Formula & Symmetry & Case & Functional & Remark & Result \\
\hline
W$_{3}$Sn gate on a-ZrO$_{2}$ & - & - & ML-r2SCAN & a learned potential made the glass & unrelaxed work of separation 0.77 J/m² \\
hexagonal intermetallic Y$_{2}$Co$_{3}$Ru & P6$_{3}$/mmc, hexagonal & - & ML-r2SCAN & - & plasma frequency 2.87 eV \\
triclinic ZrTiO$_{4}$ (zirconium titanate) & P$\bar{1}$, triclinic & substitutional Al on the Zr site & ML-r²SCAN with HSE06 band edges & further charges may be stable & transition level above valence band (0/-1) 1.09 eV \\
Na4Mn5O12 & C2/c & - & ML-r2SCAN & - & static dielectric constant 11.8 \\
triclinic Mn$_{8}$O$_{13}$F$_{3}$ & P1, triclinic & - & ML-r²SCAN+U & - & formation energy -2.01 eV/atom \\
Fm-3m Ir(111) on I-42d AgInTe2(001) & - & - & ML-r²SCAN+rVV10 with HSE06 band edges & this method failed a lab check & electron barrier 0.49 eV \\
Zr$_{5}$Te$_{4}$(110) [I4/m]/PrH$_{2}$(111) [Fm$\bar{3}$m] interface & - & - & ML-r²SCAN+rVV10 & this method failed a lab check & work of separation 1.01 J/m² \\
tetragonal NaNiIrF$_{6}$ (sodium nickel iridium fluoride) & P4$_{2}$nm, tetragonal & - & ML-r²SCAN+U & - & electron effective mass 12.6 m_e \\
hexagonal AlTe (aluminium monotelluride) & P6$_{3}$/mmc, hexagonal & interchange of one Al atom and one Te atom, charge: 0 & ML-r²SCAN+rVV10 & - & energy to exchange two nearby atoms 3.76 eV \\
tetragonal Cd$_{5}$TeS$_{4}$ & I$\bar{4}$m2, tetragonal & substitutional Br on the Te site & ML-HSE06 & further charges may be stable & transition level above valence band (0/-1) 1.62 eV \\
Ru$_{3}$Ni gate on a-ZrO$_{2}$ & - & - & ML-r2SCAN & a learned potential made the glass & unrelaxed work of separation 2.05 J/m² \\
tetragonal KNaNdTaO$_{5}$ & P4/nmm, tetragonal & - & ML-r2SCAN & - & static dielectric constant 12.1 \\
trigonal intermetallic Cu$_{2}$Co$_{3}$Ga (10$\bar{1}$2) surface & P$\bar{3}$m1, trigonal & - & ML-r2SCAN & - & work function 4.79 eV \\
orthorhombic perovskite potassium calcium trifluoride & - & substitutional Nd on the Ca site & ML-HSE06 & further charges may be stable; 4f levels left out & transition level above valence band (0/-1) 8.65 eV \\
AlAs$_{1-x}$Sb$_{x}$ (x = 0.375)/In$_{x}$Al$_{1-x}$As (x = 0.75) heterojunction, coherently strained to (110)-oriented InP & - & - & ML-HSE06 + SOC & this method failed a lab check & electron barrier from the first layer into the second -0.64 eV \\
monoclinic InAsSe & Pm, monoclinic & As interstitial, optimal growth conditions for forming the defect & ML-r²SCAN with HSE06 band edges & further charges may be stable & formation energy with Fermi level in mid gap 1.37 eV \\
SiO$_{2}$(101) [I$\bar{4}$2d] covered by ZnS(110) [F$\bar{4}$3m], coincidence cell 3 & - & - & ML-r²SCAN+rVV10 with HSE06 band edges & - & valence offset (film less substrate) 2.54 eV \\
monoclinic intermetallic Zr$_{5}$Nb$_{2}$Mo$_{5}$ (22$\bar{1}$) surface & C2/m, monoclinic & - & ML-r2SCAN & - & work function 4.26 eV \\
SrZrO$_{3}$/SrSnO$_{3}$ heterojunction, coherently strained to (001)-oriented YInO$_{3}$ & - & - & an ML model of a dielectric-dependent hybrid + SOC & this method failed a lab check & hole barrier from the first layer into the second 0.13 eV \\
Ga7Ni12N2 & Pm & - & ML-r2SCAN & - & formation energy -0.28 eV/atom \\
trigonal CaCr$_{6}$Te$_{13}$O$_{36}$ & P3, trigonal & - & ML-HSE06, on the structure from r²SCANh & - & electronic permittivity in HSE06 4.03 \\
amorphous S24Te76 & - & - & ML-r²SCAN+rVV10 & a learned potential made the glass & density 5.14 g/cm³ \\
HfRh$_{3}$ on top of O-terminated diamond(110) & - & - & ML-r²SCAN with HSE06 band edges & this method failed a lab check & electron barrier 3.52 eV \\
body-centered cubic platinum (110) surface & - & - & ML-r2SCAN & - & work function 5.48 eV \\
monolayer GaTe/WSi$_{2}$(110) interface & - & - & ML-r²SCAN+rVV10 & - & unrelaxed work of separation 0.87 J/m² \\
monoclinic Zr$_{5}$N$_{2}$ (zirconium nitride) & C2/m, monoclinic & - & ML-r2SCAN & - & shear modulus 73 GPa \\
monoclinic MgMoO$_{4}$ (magnesium molybdate) & P2/c, monoclinic & substitutional Co on the Mg site & ML-HSE06 & further charges may be stable & transition level above valence band (0/-1) 3.84 eV \\
rhombohedral Th$_{3}$NpN$_{6}$ (thorium neptunium nitride) & R$\bar{3}$, rhombohedral & - & ML-r2SCAN & - & shear modulus 57 GPa \\
melt-quenched amorphous Ge$_{0.11}$As$_{0.35}$Te$_{0.44}$S$_{0.1}$ & - & - & ML-r2SCAN & a learned potential made the glass & static dielectric constant 19.5 \\
monolayer BiOBr/Pd(111) interface & - & - & ML-r²SCAN+rVV10 & - & unrelaxed work of separation 0.65 J/m² \\
tetragonal intermetallic LaGa$_{2}$Mn$_{2}$ (111) surface & P4/nmm, tetragonal & - & ML-r2SCAN & - & work function 3.64 eV \\
monoclinic RbAg$_{3}$PuS$_{4}$ (rubidium silver plutonium sulfide) & C2/c, monoclinic & - & ML-HSE06 & - & estimated band gap 0.92 eV \\